Surrogate-model predictions for materials that may not exist:

Formula  Symmetry  Case  Theory  Remark  Result
tetragonal ScHfZr4P4  P4/m, No. 83  -  ML-r2SCAN  -  ω_p 2.80 eV
orthorhombic MgGaAlSe4  Pbcm, No. 57  -  ML-r2SCAN+rVV10  -  predicted energy gap 2.08 eV
tetragonal Ti2Si  I4/mmm, No. 139  -  ML-r2SCAN  -  E_f -0.58 eV atom⁻¹
interface of Hg0.6875Zn0.3125S0.0625Te0.9375 with In0.25Al0.75Sb on CdTe(001)  -  -  ML-HSE06 + SOC  this method failed a lab check  conduction band discontinuity ΔE_c (positive if higher in In0.25Al0.75Sb) 1.09 eV
amorphous Sc oxide  -  -  ML-r2SCAN  a learned potential made the glass  ε(0) 20.2
interface of In0.125Ga0.875As0.9375P0.0625 with In0.8125Al0.1875P on AlAs0.875Sb0.125(001)  -  -  ML-HSE06 + SOC  this method failed a lab check  conduction band discontinuity ΔE_c (positive if higher in In0.8125Al0.1875P) 0.28 eV
monoclinic Cs2V2Si3N8  C2/c, No. 15  -  ML-r2SCAN  -  isotopically pure average lattice thermal conductivity at 300 K (r2SCAN, BTE) 8.3 W m-1 K-1
tetragonal ordered Mg0.5Hg0.5Se  I-42d, No. 122  (101) slab, from the bulk band edges  ML-r2SCAN  -  VBM depth below vacuum 6.29 eV
Fe89Zr7Co4 metallic glass  -  -  ML-r2SCAN  a learned potential made the glass  dens. 7.62 g/cc
orthorhombic DyAgSe2  P2_12_12_1, No. 19  -  ML-r2SCAN  -  E_f -1.43 eV atom⁻¹
monoclinic CdPt3O4  C2/m, No. 12  (100) slab  ML-RPBE  -  RPBE adsorption energy of OOH 3.69 eV
a-Si0.55Ge0.35Hf0.1O1.581N0.279  -  -  ML-r2SCAN with HSE06's shift  a learned potential made the glass; this method failed a lab check  predicted E_g (Tauc) 4.78 eV
orthorhombic La16PoTe8S15  Cmm2, No. 35  -  ML-HSE06  -  predicted energy gap 1.84 eV
Mg7FeCo16Si8  Fm-3m  -  ML-r2SCAN  -  incompressibility 171 GPa
interface of In0.125Ga0.875As0.625Sb0.375 with In0.625Ga0.375As0.4375Sb0.5625 on InAs(001)  -  -  ML-HSE06 + SOC  this method failed a lab check  conduction band discontinuity ΔE_c (positive if higher in In0.625Ga0.375As0.4375Sb0.5625) 0.04 eV
amorphous S30As59Se11  -  -  ML-r2SCAN+D3  a learned potential made the glass  formation energy 0.01 eV atom⁻¹